Approximate values: calculated results with some random noise added.

Within the approximate DFT (r2SCAN) approximation, the relative energy of the most stable configuration found at 4.56 Å separation (q = +2, closest pair set to zero) for the S_O–Vac_O pair in wurtzite ZnO takes the value 0.3 eV.
The approximate DFT (r2SCAN) number for the relative energy of the most stable configuration found at 4.24 Å separation (q = -3, closest pair set to zero) of the C_O–In_Hf pair in baddeleyite-type HfO₂ is about 0.05 eV.
The approximate DFT (r2SCAN) relative energy of the most stable configuration found at 5.08 Å separation (q = 0, closest pair set to zero) for the F_S–Ta_Mo pair in 2H-MoS₂ is 0.09 eV.
Within approximate DFT (r2SCAN), the relative energy of the most stable configuration found at 4.71 Å separation (q = -1, closest pair set to zero) for Ga on Ge's site next to a vacancy of Ge in diamond-cubic Ge (Fd-3m) comes to about 0.51 eV.
System: the Mg_Al–N_O pair in rhombohedral LaAlO₃; functional: approximate DFT (r2SCAN); relative energy of the most stable configuration found at 4.14 Å separation (q = -2, closest pair set to zero): about -0.45 eV.
Our approximate DFT (r2SCAN) estimate of the relative energy of the most stable configuration found at 3.53 Å separation (q = 0, closest pair set to zero) for the Cl_O–Mg_Ga pair in β-Ga₂O₃ (C2/m) is 0.26 eV.
For a system consisting of Ca on Al's site next to F on O's site in α-Al2O3 (R-3c), the approximate DFT (r2SCAN) relative energy of the most stable configuration found at 3.56 Å separation (q = 0, closest pair set to zero) is about 0.4 eV.
Using approximate DFT (r2SCAN), we find that the relative energy of the most stable configuration found at 4.7 Å separation (q = -1, closest pair set to zero) for the Cu_Ga–Se_As pair in zinc-blende GaAs (F4̄3m) is 0.2 eV.
The approximate DFT (r2SCAN) data give the relative energy of the most stable configuration found at 4.36 Å separation (q = -3, closest pair set to zero) for C on O's site next to Y on Hf's site in monoclinic HfO2 (P21/c) as -0.36 eV.
The approximate DFT (r2SCAN) result for the relative energy of the most stable configuration found at 4.4 Å separation (q = +2, closest pair set to zero) of the Cl_O–Ge_Ga pair in beta-Ga₂O₃ is -0.34 eV.
Checked the approximate DFT (r2SCAN) relative energy of the most stable configuration found at 2.95 Å separation (q = 0, closest pair set to zero) for the Ge_C–Ge_C pair in diamond (C) and got -3.25 eV.
The approximate DFT (r2SCAN) functional places the relative energy of the most stable configuration found at 4.31 Å separation (q = +3, closest pair set to zero) for the Hf_In–Vac_O pair in bixbyite In₂O₃ at -0.54 eV.
Turning to the C_N–Ge_Ga pair in wurtzite GaN (P6₃mc), the approximate DFT (r2SCAN) relative energy of the most stable configuration found at 3.23 Å separation (q = 0, closest pair set to zero) amounts to 0.8 eV.
Question: For S at the C position complexed with vanadium at the Si position in 4H-SiC (P6₃mc), what is the relative energy of the most stable configuration found at 4.4 Å separation (q = +3, closest pair set to zero) in approximate DFT (r2SCAN)? Answer: about 0.84 eV.
Turning to the F_O–Vac_Si pair in zircon (ZrSiO₄) (remark: F_O–v_Si can rearrange into a lower defect), the approximate DFT (r2SCAN) relative energy of the most stable configuration found at 4.01 Å separation (q = -3, closest pair set to zero) amounts to about 1.89 eV.
